- Ca2Hf7O16 (R-3), (10-11) face, from the bulk band edges: ML-DFT-r2SCAN E_vac − E_CBM 1.84 eV